Estimates, from a fitted model

For each compound: ML-estimated melting temperature [K]; ML-estimated bulk modulus [GPa]; ML-estimated energy of formation [eV per atom]; ML-estimated thermal conductivity [W/(m K)]
Na$_2$TeBr$_6$, 737, 15.5, -1.02, 0.496
SrIn3, 1018, 39.0, -0.40, 21.7
Yb$_{26}$Ru$_8$In$_9$, 1057, 56, -0.46, 1.28
HgSiN2, 1416, 158, -0.42, 8.0
Na$_2$Ti$_2$O$_5$, 1355, 85, -2.89, 2.85
SrSn3, 940, 40.4, -0.49, 12.7
KP$_2$F$_7$, 327, 10.0, -2.72, 1.51
AsBr3CH2, 351, 8.6, -0.15, 1.20